Machine-learning estimates, not calculations

- anti-PbCl2-type Cs$_2$S(100)/orthorhombic MoO$_3$(100): ML-r2SCAN+rVV10 interfacial work of separation 0.75 J/m2
- P42/mnm IrO2(110) on Pnma FeB(110): ML-r2SCAN+rVV10 interfacial work of separation 3.26 J/m2
- tetragonal Mo$_3$B$_2$(100)/hexagonal ScB$_2$(10$\bar{1}$1): ML-r2SCAN+rVV10 interfacial work of separation 3.98 J/m2
- orthorhombic FeAl$_6$(100)/tetragonal CuInSe$_2$(101): ML-r2SCAN+rVV10 (remark: this method failed a lab check: work of separation) interfacial work of separation 1.29 J/m2
- hexagonal WC(11$\bar{2}$0)/orthorhombic Si$_2$N$_2$O(100): ML-r2SCAN+rVV10 (remark: this method failed a lab check: work of separation) interfacial work of separation 3.24 J/m2
- cubic PdCu$_3$(111)/InSe(0001) [P6$_3$/mmc]: ML-r2SCAN+rVV10 (remark: this method failed a lab check: work of separation) interfacial work of separation 0.9 J/m2
- cubic BaSnO$_3$(100)/rhombohedral Al$_4$C$_3$(0001): ML-r2SCAN+rVV10 interfacial work of separation 1.81 J/m2
- cubic RuAl(100)/monoclinic Ni$_3$Sn$_4$(100): ML-r2SCAN+rVV10 interfacial work of separation 4.03 J/m2